At the ML-r2SCAN level, Ca6Ga9Ge4As13Pd12 (space group P-4m2) shows a 13 component of the elastic stiffness tensor in Voigt notation of 71 GPa.

According to ML-r2SCAN, Fe4PdB2F (space group I4/mcm) has a 13 component of the elastic stiffness tensor in Voigt notation of 137 GPa.

At the ML-r2SCAN level, FeTaRu (space group Cmcm) shows a 13 component of the elastic stiffness tensor in Voigt notation of 182 GPa.

At the ML-r2SCAN level, Bi(SO3)(OH) (space group P-1) shows a 13 component of the elastic stiffness tensor in Voigt notation of 26 GPa.

At the ML-r2SCAN level, LaYIn7SnPd8 (space group Cm) shows a 13 component of the elastic stiffness tensor in Voigt notation of 80 GPa.

At the ML-r2SCAN level, Hf2Ta6Ti7Al6Co2 (space group P2/c) shows a 13 component of the elastic stiffness tensor in Voigt notation of 95 GPa.

At the ML-r2SCAN+rVV10 level, Sr15La4Fe12Se2S37 (space group C2/c) shows a 13 component of the elastic stiffness tensor in Voigt notation of 31 GPa.

At the ML-r2SCAN level, CaLaON (space group C2) shows a 13 component of the elastic stiffness tensor in Voigt notation of 65 GPa.

According to ML-r2SCAN, Mn3Al3VFe3Si5 (space group P2) has a 13 component of the elastic stiffness tensor in Voigt notation of 78 GPa.

According to ML-r2SCAN, RhTi3Te6 (space group R-3) has a 13 component of the elastic stiffness tensor in Voigt notation of 33 GPa.

At the ML-r2SCAN level, Al2PO5 (space group Cmc2_1) shows a 13 component of the elastic stiffness tensor in Voigt notation of 66 GPa.

At the ML-r2SCAN level, MgAg2Au9 (space group P4/mmm) shows a 13 component of the elastic stiffness tensor in Voigt notation of 125 GPa.

At the ML-r2SCAN+U level, Ni2MnTi3(IO4)6 (space group R3) shows a 13 component of the elastic stiffness tensor in Voigt notation of 29 GPa.

According to ML-r2SCAN, HfSi4 (space group P4/mbm) has a 13 component of the elastic stiffness tensor in Voigt notation of 71 GPa.

At the ML-r2SCAN level, SrPdSn3 (space group I4mm) shows a 13 component of the elastic stiffness tensor in Voigt notation of 52 GPa.

At the ML-r2SCAN level, ThGa4C4 (space group I4/m) shows a 13 component of the elastic stiffness tensor in Voigt notation of 82 GPa.

At the ML-r2SCAN level, Zr3Ni2FeGa3 (space group P-62m) shows a 13 component of the elastic stiffness tensor in Voigt notation of 117 GPa.

At the ML-r2SCAN level, Pb3Ga3Mn2NbO14 (space group P321) shows a 13 component of the elastic stiffness tensor in Voigt notation of 71 GPa.

According to ML-r2SCAN, LaNbRu6 (space group R-3m) has a 13 component of the elastic stiffness tensor in Voigt notation of 132 GPa.

According to ML-r2SCAN, MgMnZn2Cu8Au3 (space group I4/mmm) has a 13 component of the elastic stiffness tensor in Voigt notation of 122 GPa.

At the ML-r2SCAN+rVV10 level, CaCuZn3 (space group Cmcm) shows a 13 component of the elastic stiffness tensor in Voigt notation of 58 GPa.

At the ML-r2SCAN level, Nb12Al3V4Mo5W2 (space group P4mm) shows a 13 component of the elastic stiffness tensor in Voigt notation of 139 GPa.

According to ML-r2SCAN, Y5CuAu4 (space group P4/mmm) has a 13 component of the elastic stiffness tensor in Voigt notation of 67 GPa.

At the ML-r2SCAN level, Ba4Ti5AgSn3Pt (space group Pmm2) shows a 13 component of the elastic stiffness tensor in Voigt notation of 26 GPa.